Estimates, from a fitted model

ML-estimated Debye θ [kelvin]
Sr1.8Eu0.2ZnSb2 = 208
Pd2AlTa = 207
Sn6Mo6Lu = 357
V3BiSr2O11 = 341
PbZn5Sm2 = 263
YPAu = 278
NdCu1.674Li0.186P2 = 354
Mn0.64Co0.36Sb2O4 = 258
YbPtPb (Pnma) = 161
EuGe2Se4 (Fdd2) = 194
Ce0.59Nd0.41B6 = 693
Cd3P1.98Sb0.02 (I41/acd) = 224
Fe0.33Rh1.67 (Pm-3m) = 441
LaPd2Pb = 170
RhLa3 = 139
MgLi2Ir = 288